{"compound": "BaAu2O4", "space_group": "P-421m", "method": "ML-r2SCAN meta-GGA", "incompressibility [GPa]": 82}
{"compound": "La-Ir-Al compound LaIrAl3", "space_group": "I4mm", "method": "ML-r2SCAN meta-GGA", "incompressibility [GPa]": 101}
{"compound": "Bi2Mg7CoO11 (bismuth magnesium cobalt oxide)", "space_group": "Aem2", "method": "ML-r2SCAN+U", "incompressibility [GPa]": 127}
{"compound": "Hf8Ta4Co3Si3 (hafnium tantalum cobalt silicide)", "space_group": "P1", "method": "ML-r2SCAN meta-GGA", "incompressibility [GPa]": 164}
{"compound": "BaSr3S4 (barium strontium sulfide)", "space_group": "Cmmm", "method": "ML-r2SCAN+rVV10", "incompressibility [GPa]": 52}
{"compound": "Tb3Cd4Ge4 (terbium cadmium germanide)", "space_group": "Immm", "method": "ML-r2SCAN meta-GGA", "incompressibility [GPa]": 76}
{"compound": "Li3Zr4Si2", "space_group": "P-3m1", "method": "ML-r2SCAN meta-GGA", "incompressibility [GPa]": 73}
{"compound": "GaO (gallium oxide)", "space_group": "P42/m", "method": "ML-r2SCAN+rVV10", "incompressibility [GPa]": 78}